Estimated by a model fitted to DFT

AlInAs2 (001) [zincblende (100)] on a CaNb2O4 (100) substrate | ML-estimated r2SCAN+rVV10 | work of separation 1.19 J/m²
Cmcm TiSi2(001) on I-42d CuInS2(101) | ML-estimated r2SCAN+rVV10 (remark: this method failed a lab check: work of separation) | work of separation 1.06 J/m²
YPt3 (100) on a ScRh3 (111) substrate | ML-estimated r2SCAN+rVV10 | work of separation 4.16 J/m²
Yb3Si5 (10-11) on a Ti9Se2 (010) substrate | ML-estimated r2SCAN+rVV10 | work of separation 1.91 J/m²
La (111) on top of TiB (101) (FeB type) | ML-estimated r2SCAN+rVV10 (remark: this method has passed no lab check, and failed one on pairs that react) | work of separation 2.94 J/m²
P4/nmm ZrSiSe(001) on Fm-3m Pt(100) | ML-estimated r2SCAN+rVV10 | work of separation 1.6 J/m²
InSb (110) on a Ba2ZnAs2 (010) substrate | ML-estimated r2SCAN+rVV10 | work of separation 0.48 J/m²
I4/mmm WSi2(101) on R-3m NaInSe2(10-14) | ML-estimated r2SCAN+rVV10 (remark: this method failed a lab check: work of separation) | work of separation 0.81 J/m²
Co2FeAl (111) on a Li3N (10-10) substrate | ML-estimated r2SCAN+rVV10 (remark: this method failed a lab check: work of separation) | work of separation 2.32 J/m²
Fd-3m ScNi2(111) on Im-3m Ta(110) | ML-estimated r2SCAN+rVV10 | work of separation 4.92 J/m²
WC (10-10) on a Nb5Si3 (100) substrate | ML-estimated r2SCAN+rVV10 | work of separation 4.36 J/m²
PdHg (110) on a GaAs (110) substrate | ML-estimated r2SCAN+rVV10 (remark: this method failed a lab check: work of separation) | work of separation 1.05 J/m²
I4/mmm MoSi2(101) on Im-3m Li(111) | ML-estimated r2SCAN+rVV10 | work of separation 2.51 J/m²
CoPt (001) on a Zr9S2 (001) substrate | ML-estimated r2SCAN+rVV10 | work of separation 4.72 J/m²
Fe3C (010) on a LuPd (100) substrate | ML-estimated r2SCAN+rVV10 | work of separation 3.27 J/m²
TaAs (103) on a HfRu (100) substrate | ML-estimated r2SCAN+rVV10 | work of separation 3.61 J/m²
Cu (111) on a Pd3S (001) substrate | ML-estimated r2SCAN+rVV10 | work of separation 2.49 J/m²
Ta2B (001) on a BaSrTi2O6 (110) [perovskite (100)] substrate | ML-estimated r2SCAN+rVV10 (remark: this method failed a lab check: work of separation) | work of separation 3.38 J/m²
P-62m TaN(10-10) on P-3m1 ZrTe2(0001) | ML-estimated r2SCAN+rVV10 | work of separation 1.47 J/m²
Mg (0001) on a LuMg (111) substrate | ML-estimated r2SCAN+rVV10 | work of separation 1.81 J/m²
I4/mcm Mo5Si3(101) on Cmc21 Zn2PN3(100) | ML-estimated r2SCAN+rVV10 (remark: this method failed a lab check: work of separation) | work of separation 2.32 J/m²
Pm-3m HoRh(100) on Fm-3m Pb(111) | ML-estimated r2SCAN+rVV10 | work of separation 2.47 J/m²
cubic ZrO2 (111) on a LiO (0001) substrate | ML-estimated r2SCAN+rVV10 | work of separation 0.72 J/m²
Cs2TeBr6 (100) on a CaO (100) substrate | ML-estimated r2SCAN+rVV10 | work of separation 0.15 J/m²
Fm-3m RbF(100) on Pm-3m KZnF3(100) | ML-estimated r2SCAN+rVV10 | work of separation 1.35 J/m²
InSe (0001) [P63/mmc] on a KN3 (100) substrate | ML-estimated r2SCAN+rVV10 | work of separation 0.22 J/m²
I-43d Th3P4(110) on Immm RbO(001) | ML-estimated r2SCAN+rVV10 | work of separation 0.31 J/m²
CaF2 (111) on a MgV2O6 (001) substrate | ML-estimated r2SCAN+rVV10 | work of separation 0.54 J/m²
YMg (100) on a SrWO4 (101) substrate | ML-estimated r2SCAN+rVV10 (remark: this method failed a lab check: work of separation) | work of separation 1.22 J/m²
PrH2 (111) on a SnF3 (111) substrate | ML-estimated r2SCAN+rVV10 (remark: this method failed a lab check: work of separation) | work of separation 1.35 J/m²
P-3m1 PtSe2(0001) on P3121 IrGe4(0001) | ML-estimated r2SCAN+rVV10 | work of separation 0.96 J/m²
Re (0001) on a ScAlO3 (100) substrate | ML-estimated r2SCAN+rVV10 (remark: this method failed a lab check: work of separation) | work of separation 1.73 J/m²